ML-r2SCAN gives the (010) face of KNaBaMgI6 [Cc] a VBM depth below vacuum of 6.27 eV.
ML-r2SCAN with HSE06 band edges gives interstitial hydrogen in ordered Sb2Te0.5Se2.5 [Pmn2_1] (remark: further charges may be stable) an E(+/0) - E_VBM of 0.91 eV.
ML-r2SCAN with HSE06 band edges gives a vacant silicon site in Sr2La8GeSi5O26 [P1] (at the allowed chemical potentials that minimize its formation energy) (remark: further charges may be stable) a formation energy (EF = Eg/2) of 2.05 eV.
ML-r2SCAN on a learned potential's paths predicts that nitrogen diffusing interstitially in Li5CaHfV2N7 [Cm] (ion charge: 2, path: the easiest) has a migration energy ΔEm of 1.06 eV.
ML-r2SCAN+U predicts that ErSiAg2IO4 [P4/nmm] (remark: without LO-TO splitting) has a highest phonon wavenumber at q = 0 (without LO–TO splitting) of 977 cm-1.
ML-r2SCAN+rVV10 gives V2MoO8 [Cmm2] a me* of 0.91 m0.
ML-r2SCAN with HSE06's shift gives amorphous Ge29P8Se63 (at.%) (remark: a learned potential made the glass; this method failed a lab check) a predicted Eg (Tauc) of 1.51 eV.
ML-HSE06 predicts that Nd2P2O4(SeO3)4·H2O [C2/c] (remark: 4f levels left out) has a predicted electronic band gap of 5.79 eV.
ML-r2SCAN gives the (11-20) face of Ba3SrBi2Au3 [R3m] a surface energy γ of 0.54 J/m2.
ML-HSE06 predicts that a barium self-interstitial in BaHfAs2 [P4/nmm] (remark: further charges may be stable) has an E(+/0) - E_VBM of 0.76 eV.
ML-r2SCAN predicts that crystalline IrWN2 in contact with Al2O3 (remark: a learned potential made the glass) has an unrelaxed work of separation of 1.44 J/m2.
ML-HSE06 + SOC predicts that the GaAs1−xSbx (x = 0.5)/AlSb interface on GaSb(110) (remark: this method failed a lab check) has a valence band offset of GaAs0.5Sb0.5 with respect to AlSb of 0.25 eV.
ML-r2SCAN predicts that Co7Rh24Ge [Pm-3m] has a K0 of 244 GPa.
ML-r2SCAN+rVV10 with HSE06 band edges gives Fm-3m HfC(100) on Fm-3m LaP(100) (remark: this method failed a lab check) an electron injection barrier of -0.29 eV.
ML-HSE06 gives KNa2BiI6 [R3] a predicted electronic band gap of 3.66 eV.
ML-r2SCAN predicts that Eu2SnPb3O11 [C2/c] has an E_f of -1.80 eV per atom.
ML-r2SCAN with HSE06 band edges gives the ScRh/GaAs(100) interface (remark: this method failed a lab check) an electron injection barrier of 0.41 eV.
ML-HSE06 gives nickel-site manganese in Cu3NiAs3Pb2O12 [C2] (remark: further charges may be stable) an E(0/-) - E_VBM of 2.57 eV.
ML-r2SCAN predicts that Ga4V2O9 [P6_3/mcm] has a K0 of 212 GPa.
ML-r2SCAN+rVV10 predicts that amorphous (SnO2)0.667(Ga2O3)0.17(ZnO)0.164 (remark: a learned potential made the glass) has a Young's modulus of elasticity of 126 GPa.
ML-r2SCAN gives MgCuAgAl [F-43m] a K0 of 98 GPa.
ML-r2SCAN+rVV10 with HSE06 band edges gives Pnma NiGe(001)/F-43m ZnSe(110) (remark: this method failed a lab check) an electron injection barrier of 0.99 eV.
ML-HSE06 + SOC predicts that the InxGa1−xAs (x = 0.0625)/In0.25Al0.75As0.875P0.125 interface on In0.375Al0.625As(001) (remark: this method failed a lab check) has a conduction band offset of In0.25Al0.75As0.875P0.125 with respect to In0.0625Ga0.9375As of 0.54 eV.
ML-r2SCAN+rVV10 with HSE06 band edges predicts that P4/nmm TaMoN(001)/P6_3mc AlN(0001)A (remark: this method failed a lab check) has an electron injection barrier of 2.65 eV.
ML-r2SCAN predicts that the (001) surface of CeVGe [I4/mmm] has a r²SCAN ΔE_ads(H) of -0.22 eV.
ML-r2SCAN predicts that amorphous SiO2/HfO2 with an oxide layer of 75% Li and 25% Te (remark: a learned potential made the glass; this method failed a lab check; the HfO2 is largely crystalline) has a ΔVth of -0.940 V.
ML-r2SCAN gives a neutral O vacancy in Be2MnO3 [I-43d] (O-rich) a formation enthalpy of 6.50 eV.
ML-r2SCAN+rVV10 with HSE06 band edges predicts that the I4/mmm Sr3Ti2O7(001)/Fm-3m GeTe(111) heterojunction has a valence band offset of Sr3Ti2O7 with respect to GeTe of -2.87 eV.
ML-r2SCAN+rVV10 predicts that ordered Mg0.75Zn0.25S [P-43m] (temp. 300 K) has a κL (isotopically pure) of 18.8 W/m-K.
ML-r2SCAN+rVV10 predicts that I-42d MgSiAs2(101) deposited on P4_2/mnm TiO2(110) (remark: this method failed a lab check) has an ideal work of separation (W_sep) of 0.87 J/m2.
ML-r2SCAN predicts that Sc5IrGa2 [P-1] has a predicted electronic band gap of 0.00 eV.
ML-HSE06 gives InPdSbO6 [P1] a predicted electronic band gap of 2.55 eV.